# Values estimated by a neural network for real and hypothetical materials (not simulated directly)

ML-r2SCAN meta-GGA predicts that tetragonal thorium zirconium oxide ThZr3O8 (space group P-42m) has a specific isochoric heat capacity cv at T = 298 K of 0.369 J/g·K.